# Neural-network predictions for possibly hypothetical materials (not calculations)

Q: What does ML-DFT-r2SCAN give for the (131) face of Mg2AsN3 (C2/m, monoclinic)?
A: The ionization energy is 4.7 eV.

Task: estimate the ML-DFT-r2SCAN result for the (110) surface of ZrAl2SnN4 (I-42m).
Answer: ionization energy 4.5 eV

Q: What does ML-DFT-r2SCAN give for the (101) face of NaMg2AlTe4 (I-42m, tetragonal)?
A: The ionization energy is 5.3 eV.

Q: What does ML-DFT-r2SCAN give for the (110) face of Hf2ZrO6 (P4_2/mnm, tetragonal)?
A: The ionization energy is 7.5 eV.

Task: estimate the ML-r2SCAN+rVV10 result for the (101) face of LiAsSe (Pnma, orthorhombic).
Answer: ionization energy 4.5 eV

Task: estimate the ML-DFT-r2SCAN result for the (201) face of TlZn2O2(BO3) (Pbam, orthorhombic).
Answer: ionization energy 6.1 eV

Task: estimate the ML-DFT-r2SCAN result for the (20-1) surface of Ho2Te3 (C2/m) (remark: 4f levels left out).
Answer: ionization energy 5.4 eV

Task: estimate the ML-r2SCAN+rVV10 result for the (120) face of As2TeS2 (P-1, triclinic).
Answer: ionization energy 5.4 eV